ML-HSE06 with spin–orbit coupling predicts that In0.3125Ga0.6875As/In0.8125Ga0.1875As0.8125P0.1875 on Hg0.25Cd0.75S0.4375Se0.5625(110) (remark: this method failed a lab check) has a valence band step from In0.8125Ga0.1875As0.8125P0.1875 to In0.3125Ga0.6875As of 0.17 eV.